* a-Y₀.₈Ti₀.₂O₁.₆/Ge stack: ML-r2SCAN with hybrid band edges (remark: a learned potential made the glass; this method failed a lab check) conduction band offset (Y₀.₈Ti₀.₂O₁.₆ relative to Ge) 2.38 eV
* a-Si₀.₉Ti₀.₁O₁.₇₁N₀.₁₉/monolayer WSe₂ stack: ML-r2SCAN with hybrid band edges (remark: a learned potential made the glass; this method failed a lab check) conduction band offset (Si₀.₉Ti₀.₁O₁.₇₁N₀.₁₉ relative to WSe₂) 1.26 eV
* a-Hf₀.₇Ge₀.₃O₂/monolayer WSe₂ stack: ML-r2SCAN with hybrid band edges (remark: a learned potential made the glass; this method failed a lab check) conduction band offset (Hf₀.₇Ge₀.₃O₂ relative to WSe₂) 1.05 eV
* a-Al₀.₆Ta₀.₄O₁.₉/3C-SiC stack: ML-r2SCAN with hybrid band edges (remark: a learned potential made the glass; this method failed a lab check) conduction band offset (Al₀.₆Ta₀.₄O₁.₉ relative to 3C-SiC) 1.86 eV